Machine-learning estimates, not calculations

Crystal	Symmetry	Case	Theory	Remark	Result
monoclinic ZrO2	-	nearest-neighbour pair of a single K interstitial and Ba at a site normally held by Zr	ML-predicted HSE06	shallow levels aren't counted	ε(+1/-1) above the valence band maximum 1.45 eV
silicon	-	Ag at a site normally held by Si paired with the K interstitial at nearest-neighbour distance	ML-HSE06	shallow levels aren't counted	0/-1 level relative to the VBM 0.81 eV
3C-SiC	F-43m	B_Si substitutional defect in the first coordination shell of N at a site normally held by Si	estimated HSE06	shallow levels aren't counted	+1/0 thermodynamic level (from VBM) 0.16 eV
zinc-blende GaP	-	Sr on the Ga sublattice directly beside Cl at a site normally held by P	surrogate HSE06	shallow levels aren't counted	transition level for 0/-1 relative to the VBM 1.9 eV
wurtzite ZnO	P63mc	Cd_Zn substitution next to a Na atom occupying a Zn site	ML-HSE06	shallow levels aren't counted	0/-1 thermodynamic level (from VBM) 0.88 eV
zinc telluride	F-43m	vanadium interstitial adjacent to Mg incorporated on the Zn sublattice	estimated hybrid DFT (HSE06)	shallow levels aren't counted	transition level ε(+2/+1) measured from the VBM 0.42 eV
fluorite CaF2	-	Mo replacing a Ca atom paired with P replacing a Ca atom	estimated HSE06	shallow levels aren't counted	E(+5/+3) − E_VBM 2.68 eV
polar orthorhombic HfO2	-	complex of tantalum replacing a hafnium atom and interstitial carbon	surrogate HSE06	shallow levels aren't counted	+3/+1 level, VBM-referenced 2.96 eV